Estimates from a network trained on simulations for possibly hypothetical materials:

When BaBiO(BO3) (No. 62) is calculated with ML-r2SCAN+SOC, the valence-band spin splitting is 0.00 meV.
When LaSbSe4 (No. 142) is calculated with ML-r2SCAN+SOC, the valence-band spin splitting is 0.00 meV.
When CdSiO3 (No. 167) is calculated with ML-r2SCAN+SOC, the valence-band spin splitting is 0.00 meV.
When BaSrSnO4 (No. 63) is calculated with ML-r2SCAN+SOC, the valence-band spin splitting is 0.00 meV.
We ran ML-r2SCAN+SOC on HfOS (No. 24) and found that its valence-band spin splitting is 0.00 meV.
When C11H12Br3N2O2PTe (P-1) is calculated with ML-r2SCAN+SOC, the valence-band spin splitting is 0.00 meV.
We ran ML-r2SCAN+SOC on YAgSnTe3 (P21/m) and found that its valence-band spin splitting is 0.00 meV.
When C10H7NO (No. 2) is calculated with ML-r2SCAN+SOC, the valence-band spin splitting is 0.00 meV.
We ran ML-r2SCAN+SOC on C2HO2I3 (C2/c) and found that its valence-band spin splitting is 0.00 meV.
When Sr6Te3Se2S (No. 12) is calculated with ML-r2SCAN+SOC, the valence-band spin splitting is 0.00 meV.
We ran ML-r2SCAN+SOC on CsKSr2As2 (No. 99) and found that its valence-band spin splitting is 0.02 meV.
We ran ML-r2SCAN+SOC on LiAg2H3Se3 (No. 40) and found that its valence-band spin splitting is 1.72 meV.
When CaZnOS (No. 186) is calculated with ML-r2SCAN+SOC, the valence-band spin splitting is 0.00 meV.
We ran ML-r2SCAN+SOC on BaTi(CO3)2 (P321) and found that its valence-band spin splitting is 0.11 meV.
When Fr3CsTe2 (No. 115) is calculated with ML-r2SCAN+SOC, the valence-band spin splitting is 0.06 meV.
We ran ML-r2SCAN+SOC on C6H9Cl2O5As (P-1) and found that its valence-band spin splitting is 0.00 meV.
We ran ML-r2SCAN+SOC on C42H24N4 (No. 2) and found that its valence-band spin splitting is 0.00 meV.
We ran ML-r2SCAN+SOC on ScGa(PO4)2 (No. 147) and found that its valence-band spin splitting is 0.00 meV.
When KBa2PaS5 (No. 71) is calculated with ML-r2SCAN+SOC, the valence-band spin splitting is 0.00 meV.
We ran ML-r2SCAN+SOC on CsGeSeS2 (No. 2) and found that its valence-band spin splitting is 0.00 meV.
When Sr3Cr2O8 (No. 2) is calculated with ML-r2SCAN+SOC, the valence-band spin splitting is 0.00 meV.
We ran ML-r2SCAN+SOC on AgNb3O8 (P21/c) and found that its valence-band spin splitting is 0.00 meV.
When Ba2CaWO6 (No. 14) is calculated with ML-r2SCAN+SOC, the valence-band spin splitting is 0.00 meV.
When Li2Mo3S4 (No. 1) is calculated with ML-r2SCAN+SOC, the valence-band spin splitting is 2.31 meV.
When Zn2BiIrO8 (No. 65) is calculated with ML-r2SCAN+SOC, the valence-band spin splitting is 0.00 meV.
We ran ML-r2SCAN+SOC on Cs2Ag2SrCl6 (C2/m) and found that its valence-band spin splitting is 0.00 meV.
When Na2Ca2USe6 (No. 12) is calculated with ML-r2SCAN+SOC, the valence-band spin splitting is 0.00 meV.
When MnBrCl (No. 216) is calculated with ML-r2SCAN+SOC, the valence-band spin splitting is 0.02 meV.
We ran ML-r2SCAN+SOC on B8H16C16SN6 (No. 35) and found that its valence-band spin splitting is 0.01 meV.
We ran ML-r2SCAN+SOC on CsLiMgTe2 (I-4m2) and found that its valence-band spin splitting is 0.12 meV.
We ran ML-r2SCAN+SOC on Al4BPN6 (No. 58) and found that its valence-band spin splitting is 0.00 meV.
When Ga5AgSe7S (P31m) is calculated with ML-r2SCAN+SOC, the valence-band spin splitting is 0.00 meV.